Surrogate-model predictions

Calculations on Cl on N's site next to Y on Si's site in Si2N2O (space group Cmc21) with ML-HSE (remark: shallow levels aren't counted) yield an Ec − ε(-3/-1) of 0.34 eV. Calculations on Ca on Ga's site next to Y on Ga's site in wurtzite GaN (space group P63mc) with ML-HSE (remark: shallow levels aren't counted) yield an Ec − ε(-1/0) of 2.65 eV. With ML-HSE, we obtain for interstitial Cu next to interstitial H in α-Al2O3 (space group R-3c) (remark: shallow levels aren't counted) an Ec − ε(0/+2) of 3.24 eV. With surrogate HSE, we obtain for the (Sn(W)–Zr(W)) defect complex in 2H-tungsten diselenide (space group P6_3/mmc, no. 194) (remark: shallow levels aren't counted) an Ec − ε(-1/0) of 1.29 eV. With ML-HSE, we obtain for the (Ta(Hf)–Be(i)) defect complex in monoclinic hafnium oxide (space group P2_1/c, no. 14) (remark: shallow levels aren't counted) an Ec − ε(+1/+3) of 1.72 eV. With ML-predicted HSE, we obtain for the (S(P)–Cu(i)) defect complex in InP (indium phosphide) (remark: shallow levels aren't counted) an Ec − ε(0/+2) of 0.04 eV. Calculations on the (Ni(Al)–N(i)) defect complex in AlAs (aluminum arsenide) with ML-predicted HSE (remark: shallow levels aren't counted) yield an Ec − ε(-2/-1) of 0.68 eV. With ML-estimated HSE, we obtain for Be on Al's site next to In on Al's site in wurtzite AlN (space group P63mc) (remark: shallow levels aren't counted) an Ec − ε(-1/0) of 4.57 eV. With ML-HSE, we obtain for F on O's site next to Re on Be's site in wurtzite BeO (space group P63mc) (remark: shallow levels aren't counted) an Ec − ε(-3/-2) of 0.59 eV. Calculations on the (La(Si)–V(O)) defect complex in zircon-type hafnium silicate with ML-estimated HSE (remark: shallow levels aren't counted) yield an Ec − ε(-2/-1) of 0.73 eV. Calculations on F on As's site next to La on Ga's site in zinc-blende GaAs (space group F-43m) with ML-estimated HSE (remark: shallow levels aren't counted) yield an Ec − ε(0/+2) of 0.74 eV. With ML-HSE, we obtain for the (V(Si)–C(i)) defect complex in tetragonal ZrSiO4 (zirconium silicate) (space group I4_1/amd, no. 141) (remark: shallow levels aren't counted) an Ec − ε(+3/+4) of 6.13 eV.